Properties predicted by machine learning for known or invented materials (not calculations)

- amorphous SiO2/HfO2 interface modified by an oxide layer of 50 at.% Bi and 50 at.% La on a cation basis: ML-DFT (r2SCAN) (remark: a learned potential made the glass; this method failed a lab check; the HfO2 is largely crystalline) change in threshold voltage -0.713 V
- Zn9Sr6N10 [I4mm, no. 107]: ML-hybrid DFT (HSE06) predicted band gap 1.29 eV
- In0.6875Al0.3125As0.0625Sb0.9375/In0.5Al0.25Ga0.25Sb on In0.375Al0.625Sb(001): ML-HSE06 with spin–orbit coupling (remark: this method failed a lab check) valence band offset (first layer relative to the second layer) -0.01 eV
- Ga2MgSiAs4 [I-42m, no. 121], calculated at 300 K: ML-DFT (r2SCAN) phonon thermal conductivity of the isotopically pure crystal 21.7 W/m·K
- Co2Zr [Fmmm, no. 69]: ML-DFT (r2SCAN) ρ(300 K) 51 μΩ-cm
- (0001) InPt2Sb surface [P-6m2, no. 187]: ML-r2SCAN+rVV10 electron work function 4.58 eV
- MgTm5CaS8 [Cmc2_1, no. 36]: ML-DFT (r2SCAN) shear modulus 48.6 GPa
- Hf3Ba4O10 [I4/mmm, no. 139], W_Hf: ML-r2SCAN with HSE06 band edges (remark: further charges may be stable) E(0/−1) - E_VBM 4.44 eV
- Cu2MoO3 [Pm]: ML-DFT (r2SCAN) bare plasma frequency ωpl 2.71 eV
- amorphous SiO2/HfO2 interface modified by an oxide layer of 50 at.% In and 50 at.% Tm on a cation basis: ML-DFT (r2SCAN) (remark: a learned potential made the glass; this method failed a lab check; the HfO2 is largely crystalline) change in threshold voltage -0.167 V
- (100) FeRb3S3 surface [Cmce, no. 64], from the bulk band edges: ML-r2SCAN+rVV10 E_vac − E_VBM 3.50 eV
- ZrSrGe2S7 [C2, no. 5], calculated at 300 K: ML-DFT (r2SCAN) phonon thermal conductivity of the isotopically pure crystal 0.75 W/m·K